Output of a DFT surrogate for possibly hypothetical materials

When GeAs<sub>4</sub>S<sub>8</sub> in F-43m, no. 216 is calculated with ML-r2SCAN and r2SCAN+rVV10, the high-frequency dielectric constant ε<sub>∞</sub> is 10.5.
We ran ML-r2SCAN+U and HSE06 on CoFeCrO4 in Imma and found that its low-frequency dielectric constant is 11.2.
We ran ML-r2SCAN+U on Os and Y on each other's sites in Y2Os2O7 in I41/a (charge: 0) and found that its formation energy of a pair of neighbouring anti-site defects is 3.38 eV.
When Hf<sub>5</sub>LaN<sub>4</sub> (hafnium lanthanum nitride) in I4/m, no. 87 is calculated with ML-r²SCAN (remark: without LO-TO splitting), the highest optical phonon frequency at Γ is 554 1/cm.
When amorphous SiO2/HfO2 with an oxide layer of 50% Ac and 50% Al is calculated with ML-r²SCAN (remark: a learned potential made the glass; this method failed a lab check; the HfO2 is largely crystalline), the shift in threshold voltage is -0.337 V.
When Ti<sub>6</sub>CrSiMo<sub>2</sub> in P4<sub>2</sub>/mmc, no. 131 is calculated with ML-r²SCAN, the compression modulus is 142 GPa.
When melt-quenched amorphous Fe<sub>34</sub>B<sub>42</sub>Co<sub>19</sub>Mo<sub>5</sub> is calculated with ML-r²SCAN (remark: a learned potential made the glass), the mass per unit volume is 7.29 g/cm3.
We ran ML-r2SCAN+rVV10 on Pb<sub>4</sub>Bi<sub>2</sub>S<sub>7</sub> (lead bismuth sulfide) in R-3m, no. 166 and found that its heat of formation is -0.57 eV atom⁻¹.
We ran ML-r2SCAN+rVV10 on Mg<sub>3</sub>GdP<sub>3</sub> (magnesium gadolinium phosphide) in Pnma, no. 62 (at T = 300 K) and found that its phonon thermal conductivity of the isotopically pure crystal is 3.05 W/(m·K).
When Fe<sub>3</sub>NiSi (iron nickel silicide) in C2/m, no. 12 is calculated with ML-r²SCAN, the plasma frequency is 4.47 eV.
When Fe<sub>2</sub>Si (iron silicide) in P-3m1, no. 164 is calculated with ML-r²SCAN (remark: without LO-TO splitting), the highest optical phonon frequency at Γ is 384 1/cm.
When LaGaCu in Pnma is calculated with ML-r²SCAN, the modulus of elasticity in shear is 27.3 GPa.